According to ML-r²SCAN with hybrid band edges, AlErO3 deposited on GaAs (remark: a learned potential made the glass; this method failed a lab check; 4f levels left out) has a conduction band discontinuity (barrier for electrons) of 2.15 eV. According to ML-hybrid DFT (HSE06), La5YBi6 in C2/m has an estimated VBM–CBM gap of 0.00 eV. At the ML-DFT (r2SCAN) level, Ra4Zr3TiO12 in P4/mmm (at 300 K) shows a lattice thermal conductivity without isotope scattering of 4.0 W/mK. According to ML-r²SCANh, Gd3BiO7 in Cmcm has a formation energy of -2.92 eV/atom. According to ML-hybrid DFT (HSE06), Mg2ZnO3 in Cc has an electronic contribution to the dielectric constant of 3.02. According to ML-DFT (r2SCAN), Ti3PbO7 in P-1 has a shear modulus G of 66 GPa. At the ML-r²SCAN+rVV10 with HSE06 band edges level, a CdZnTe2 (112) [zincblende (110)]/rhombohedral CuAlO2 (01-12) heterostructure shows a valence band discontinuity ΔEv (positive if higher in CdZnTe2) of 0.96 eV. According to ML-r²SCAN+rVV10 with HSE06 band edges, a SiC (110) [F-43m]/InGaO3 (10-10) heterostructure has a valence band discontinuity ΔEv (positive if higher in SiC) of 1.84 eV. At the ML-DFT (r2SCAN) level, Gd3O4 (112) in C2/m shows an adsorption energy of OH calculated with the r²SCAN functional of -2.38 eV. According to ML-r²SCAN with HSE06 band edges, a Hf substitutional on Al (Hf_Al) in Al2O3 in R-3c (remark: further charges may be stable) has a (0/-) acceptor level above the valence band of 7.62 eV. At the ML-DFT (r2SCAN) level, the amorphous SiO2/HfO2 interface modified by an oxide layer of 75 at.% Ge and 25 at.% Nb on a cation basis (remark: a learned potential made the glass; this method failed a lab check; the HfO2 is largely crystalline) shows a change in threshold voltage of -0.105 V. According to ML-DFT (r2SCAN), La2GdAg2N (110) in Cmmm has a work function of 2.86 eV.